Estimates for ideal, clean interfaces

ML-predicted r²SCAN+rVV10 gives the tetragonal tungsten monoboride (001)/B2 PrHg (111) interface a work of separation of 2.5 J/m².